Surrogate-model predictions

[ML-r2SCAN] Si2N2O, 0 state of C on interstitial sites, orthorhombic: energy barrier for diffusion (excluding formation) = 2 eV
[surrogate r2SCAN] C, Cl_C–V_C pair carrying total charge -1, diamond-cubic: rate-limiting migration barrier = 7.06 eV
[ML-estimated r2SCAN] rock-salt TiN, vacancy-mediated Na_N (V_N partner): activation energy for migration = 3.38 eV
[estimated r2SCAN] La2O3, Ga(i) carrying total charge -1, hexagonal: long-range migration barrier = 0.8 eV
[ML-r2SCAN] ZnSe, Co in interstitial configuration carrying total charge 0, zinc-blende: hopping barrier for long-range diffusion = 0.39 eV
[surrogate r2SCAN] TiO2 (space group P42/mnm), substitutional Mo on the Ti sublattice diffusing with a Ti vacancy [-2], rutile: rate-limiting migration barrier = 2.26 eV
[ML-r2SCAN] HfO2, interstitial Ru atoms, q = +1, monoclinic: kinetic barrier to long-range diffusion = 3.16 eV
[ML-estimated r2SCAN] Mo (space group Im-3m), vacancy-mediated Bi diffusion, bcc, on Mo's site, paired with a vacancy of Mo: long-range migration barrier = 1.77 eV
[ML-predicted HSE06] bixbyite Sc2O3, +3 state of Re(i): migration barrier = 2.39 eV
[ML-HSE06] crystalline InGaZnO4, with Ga and Zn ordered in rows, interstitially diffusing Te in charge state +2: rate-limiting migration barrier = 1.16 eV
[ML-estimated r2SCAN] SrTiO3, interstitial Ga in the +1 charge state, tetragonal: migration barrier = 0.91 eV
[surrogate r2SCAN] In0.5Ga0.5As, with In and Ga in alternate (001) planes (the real alloy is mostly random), Ru interstitial carrying total charge +2: migration barrier = 0.88 eV
[estimated r2SCAN] SiC (space group P63mc), As_i, q = +1, 4H: rate-limiting migration barrier = 2.46 eV
[ML-estimated r2SCAN] GeO2 (space group P3121), vacancy-mediated C_O (V_O partner) in the +2 charge state, α-quartz: migration barrier = 2.82 eV
[estimated HSE06] tetragonal ZrO2, Nb_i, q = +3: activation energy for migration = 2.08 eV
[estimated r2SCAN] BeO (space group P63mc), As_i with charge -1, wurtzite: migration barrier = 1.29 eV